Surrogate-model predictions

orthorhombic HfO2 [Pca2_1, no. 29], Mn-vacancy pair (Mn(Hf)–V(O)) by ML-predicted HSE06 hybrid DFT -> binding energy E_b for Mn(Hf)^{0} + V(O)^{2+} ⇌ (Mn(Hf)-V(O))^{2+} (> 0 is attractive) 0.49 eV